Calculated results with some random noise added

We ran approximate HSE on a Sn atom occupying a Zn lattice site complexed with an Al atom occupying a Zn lattice site (Sn_Zn–Al_Zn) in zincite (zinc monoxide) and found that its Eb (positive means attraction) for Fermi energy at the valence band edge is -0.6 eV.

We ran approximate HSE on a N atom occupying an O lattice site complexed with a F atom occupying an O lattice site (N_O–F_O) in rhombohedral lanthanum aluminium oxide (R3̄c, No. 167) (remark: the host may rearrange around F_O–N_O(+3); the host may rearrange around F_O–N_O(+2)) and found that its (3+/2+) CTL above the VBM is 1.06 eV.

We ran approximate HSE on interstitial H complexed with a Si atom occupying a Sc lattice site (Hᵢ–Si_Sc) in bixbyite scandium sesquioxide and found that its (0/2−) CTL above the VBM is 5.51 eV.

When a vacancy on the O sublattice complexed with a F atom occupying an O lattice site (V_O–F_O) in sinoite (disilicon dinitride oxide) is calculated with approximate HSE, the Eb (positive means attraction) for F_O (q = -1) + V_O (q = 0) → (F_O–V_O) (q = -1) is 0.09 eV.

We ran approximate HSE on a Sc atom occupying a Hf lattice site complexed with a C atom occupying an O lattice site (Sc_Hf–C_O) in ordered Hf₀.₅Zr₀.₅O₂ (Pc, No. 7) (an ordered alloy) and found that its (2+/+) CTL above the VBM is 2.91 eV.

We ran approximate HSE on a Mo atom occupying a W lattice site complexed with a C atom occupying a S lattice site (Mo_W–C_S) in 2H-tungsten(IV) sulfide (P6₃/mmc, No. 194) and found that its Eb (positive means attraction) for C_S (q = -1) + Mo_W (q = 0) → (C_S–Mo_W) (q = -1) is -0.25 eV.

When a P atom occupying a Si lattice site (P_Si) in zircon (ZrSiO₄) is calculated with approximate HSE (remark: some electrons of P_Si(-3) may be the host's own), the (−/3−) CTL above the VBM is 6.71 eV.

We ran approximate HSE on a Mg atom occupying a Zr lattice site complexed with a Ga atom occupying a Zr lattice site (Mg_Zr–Ga_Zr) in monoclinic zirconium(IV) oxide (remark: the host may rearrange around Ga_Zr–Mg_Zr(-1)) and found that its Eb (positive means attraction) for Ga_Zr (q = -1) + Mg_Zr (q = 0) → (Ga_Zr–Mg_Zr) (q = -1) is 0.75 eV.

We ran approximate HSE on Ca on Al's site next to a vacancy of O in alpha-Al2O3 (R-3c) (remark: at or just beyond a band edge in HSE06) and found that its (−/2−) CTL above the VBM is 8.21 eV.

We ran approximate HSE on F on N's site next to In on Ga's site in wurtzite GaN (P63mc) and found that its (2+/0) CTL above the VBM is 2.27 eV.

When C on O's site next to Ga on Si's site in α-quartz SiO2 (P3221) is calculated with approximate HSE (remark: C_O–Ga_Si(+1) has rearranged away from the named sites; C_O–Ga_Si can rearrange into a lower defect), the Eb (positive means attraction) for C_O (q = +2) + Ga_Si (q = -1) → (C_O–Ga_Si) (q = +1) is 4.4 eV.

We ran approximate HSE on Zn on Ga's site next to interstitial H in β-Ga2O3 (C2/m) and found that its Eb (positive means attraction) for Fermi level at the host's own trapped hole's level is -0.45 eV.

When interstitial Cr complexed with a substitutional Au atom (Crᵢ–Au_Si) in elemental silicon-I is calculated with approximate HSE, the (0/−) CTL above the VBM is 0.92 eV.

We ran approximate HSE on a vacancy on the P sublattice complexed with a N atom occupying a P lattice site (V_P–N_P) in 3C-gallium monophosphide (remark: N_P–v_P(-3) can rearrange into a lower defect; N_P–v_P can rearrange into a lower defect) and found that its (−/3−) CTL above the VBM is 2.02 eV.

When S on O's site next to interstitial Li in monoclinic HfO2 (P21/c) is calculated with approximate HSE (remark: S_O–Li_i(+7) may not be converged; the host may rearrange around S_O–Li_i(+7); the host may rearrange around S_O(+6); S_O(+6) may not be converged; a level of S_O–Li_i may be missing), the Eb (positive means attraction) for S_O (q = +6) + Liᵢ (q = +1) → (S_O–Liᵢ) (q = +7) is -1.09 eV.

We ran approximate HSE on interstitial C complexed with a S atom occupying a C lattice site (Cᵢ–S_C) in 4H-carborundum (remark: S_C–C_i(-1) has rearranged away from the named sites) and found that its Eb (positive means attraction) for S_C (q = 0) + Cᵢ (q = -1) → (S_C–Cᵢ) (q = -1) is 2.28 eV.